Rough figures, taken from calculations and perturbed at random

1. polar orthorhombic HfO2 [Pca21], Sr_Hf-Ti_Hf pair: approximate HSE06 (remark: the host may rearrange around Sr_Hf–Ti_Hf(+2); the host may rearrange around Sr_Hf(+2)) complex binding energy, Sr_Hf(+2) + Ti_Hf(0) → Sr_Hf–Ti_Hf(+2) 0.77 eV